Surrogate-model predictions for materials that may not exist (not first-principles results)

crystal; theory; remark; electron barrier [eV]
hexagonal Li3P(10-10) contacted by trigonal Sc2C(0001); ML-r2SCAN+rVV10 with HSE06 band edges; this method failed a lab check; -0.33
cubic CaO(100) contacted by B1 HoAs(100); ML-r2SCAN+rVV10 with HSE06 band edges; "this method failed a lab check; 4f levels left out"; 2.38
P63/mmc Nb2GaC(0001) on P63/mmc Na3As(10-10), fit 3; ML-r2SCAN+rVV10 with HSE06 band edges; this method failed a lab check; -0.36
tetragonal Sr3Ti2O7(001) contacted by orthorhombic NiSi(001); ML-r2SCAN+rVV10 with HSE06 band edges; this method failed a lab check; 0.02
monoclinic ScAl3N4(010) [wurtzite (11-20)] contacted by B2 LiTl(100); ML-r2SCAN+rVV10 with HSE06 band edges; this method failed a lab check; 2.11
rhombohedral MoS2(0001) contacted by hexagonal MoP(0001); ML-r2SCAN+rVV10 with HSE06 band edges; this method failed a lab check; 0.57
Fd-3m LiZn(111) on P-3m1 CaCd2As2(0001); ML-r2SCAN+rVV10 with HSE06 band edges; this method failed a lab check; 0.54
trigonal Ge2Sb2Te5(0001) contacted by tetragonal Nb5Si3(110); ML-r2SCAN+rVV10 with HSE06 band edges; this method failed a lab check; 0.08
Pm-3m NiAl(111) on Cmcm Ta3N5(001); ML-r2SCAN+rVV10 with HSE06 band edges; this method failed a lab check; 0.20
orthorhombic SrHfO3(001) contacted by cubic LiZn(100); ML-r2SCAN+rVV10 with HSE06 band edges; this method failed a lab check; 1.44
monoclinic Nb2O5(001) contacted by WC-type ZrTe(10-10); ML-r2SCAN+rVV10 with HSE06 band edges; this method failed a lab check; 0.46
Cmcm YGe(001) on C2/c Bi2Se3O10(100), fit 2; ML-r2SCAN+rVV10 with HSE06 band edges; this method failed a lab check; 0.99